Surrogate-model predictions.

Calculations on monolayer PtS2 on Sn(101) with ML-r2SCAN+rVV10 yield an unrelaxed separation energy per unit area of 0.48 J m⁻².

With ML-r2SCAN+rVV10, we obtain for the Ru(11-20)–ML PbI2 interface an unrelaxed separation energy per unit area of 1.76 J m⁻².

Calculations on the NbS2–ML WSi2N4 interface with ML-r2SCAN+rVV10 yield an unrelaxed separation energy per unit area of 0.33 J m⁻².

With ML-r2SCAN+rVV10, we obtain for the ZrSiTe–ML SnS2 interface an unrelaxed separation energy per unit area of 0.23 J m⁻².